Approximate values: calculated results with some random noise added.

We report the approximate HSE06 transition level above valence band (+1/0) for C(N)–Mg(B) in BN (F-43m, No. 216) as about 0.0 eV.
With approximate HSE06, the transition level above valence band (+1/0) for Li(Ga)–Li(i) in β-Ga2O3 is 1.19 eV.
The approximate HSE06 value of the transition level above valence band (+4/+3) for N on O's site next to S on O's site in wurtzite ZnO (P63mc) (remark: N_O–S_O(+4) may not be converged; N_O–S_O can rearrange into a lower defect) is -0.22 eV.
In the case of C(O)–F(O) in α-Al2O3 (R-3c, No. 167) (remark: C_O–F_O(-1) has rearranged away from the named sites), the transition level above valence band (-1/-3) from approximate HSE06 is about 7.79 eV.
Approximate HSE06 transition level above valence band (+2/+1) for S(C)–C(i) in 4H-CSi (P63mc, No. 186) (remark: S_C–C_i(+2) is lower with its parts further apart): about 0.4 eV.
The approximate r2SCAN number for the transition level above valence band (0/-1) of Al(Y)–Zr(Y) in bixbyite O3Y2 is about 4.32 eV.
Entry for Cl on C's site next to interstitial F in 4H-SiC (P63mc): approximate HSE06 transition level above valence band (0/-1) = about 3.0 eV.
Density functional theory with approximate r2SCAN puts the transition level above valence band (-1/-2) for S on As's site next to a vacancy of Ga in CuAu-I ordered InGaAs2 (P-4m2, an ordered alloy) at about -0.2 eV.
With exchange and correlation described by approximate PBE0, the transition level above valence band (0/-1) for C(N)–Ti(Si) in beta-N4Si3 is about 1.51 eV.
